ML-r²SCAN with HSE06 band edges gives Sn_As in keutschite (AgAsCu2S4) (at the allowed chemical potentials that minimize its formation energy) (remark: further charges may be stable) an E_form (EF at midgap) of 0.44 eV.
ML-r²SCAN+rVV10 with HSE06 band edges predicts that Ta(110) on Ta2O5(100) (B-type pentoxide structure) has an n-type SBH of 0.91 eV.